Estimated by a model fitted to DFT

formula & space group & system & method & result \\
\hline
HfO2 & Pca21 & complex of B on the Hf site and Se in place of one O atom & estimated HSE06 & charge-conserving binding energy for B_Hf(+1) + Se_O(+6) → B_Hf–Se_O(+7) 4.65 eV \\
4H-SiC & - & C on the Si sublattice with the Zn_C substitutional defect as its nearest neighbour & surrogate HSE06 & binding energy (Fermi level at mid-gap) 1.93 eV \\